Surrogate-model predictions

Within ML-estimated r2SCAN+rVV10, I-43d Cu15Si4(100) on Fm-3m CaSe(100) (remark: this method failed a lab check: work of separation) is found to have an ideal work of separation of 0.93 J m⁻².

bcc W(110) on an orthorhombic Sr2Sn(001) substrate was studied in ML-estimated r2SCAN+rVV10 (remark: this method failed a lab check: work of separation), where its ideal work of separation equals 1.95 J m⁻².

Within ML-estimated r2SCAN+rVV10, orthorhombic FeP2(101) on a rhombohedral MgAl2Se4(0001) substrate is found to have an ideal work of separation of 0.31 J m⁻².

Within ML-estimated r2SCAN+rVV10, orthorhombic ScAlN2(010) [wurtzite (10-10)] on an orthorhombic Si2CN4(100) substrate is found to have an ideal work of separation of 2.19 J m⁻².

fcc Pt(111) on a cubic HoTl(100) substrate was studied in ML-estimated r2SCAN+rVV10, where its ideal work of separation equals 4.92 J m⁻².

Within ML-estimated r2SCAN+rVV10, orthorhombic Ag5SbS4(110) on an orthorhombic Sn2S3(001) substrate is found to have an ideal work of separation of 0.41 J m⁻².

Within ML-estimated r2SCAN+rVV10, CsCl-type HoHg(110) on a monoclinic Pd5B2(100) substrate is found to have an ideal work of separation of 3.29 J m⁻².

CsCl-type YbIn(110) on a bcc W(110) substrate was studied in ML-estimated r2SCAN+rVV10, where its ideal work of separation equals 3.04 J m⁻².

orthorhombic YAlO3(001) on a hexagonal GaS(0001) substrate was studied in ML-estimated r2SCAN+rVV10, where its ideal work of separation equals 0.32 J m⁻².

P6/mmm ScB2(0001) on Cmcm TaB(111) was studied in ML-estimated r2SCAN+rVV10, where its ideal work of separation equals 5.66 J m⁻².

Within ML-estimated r2SCAN+rVV10, D03 LaMg3(110) on a cubic NaBr(110) substrate (remark: this method failed a lab check: work of separation) is found to have an ideal work of separation of 0.4 J m⁻².

Cc Ga2Se3(010) on F-43m YNiSb(110) was studied in ML-estimated r2SCAN+rVV10, where its ideal work of separation equals 1.46 J m⁻².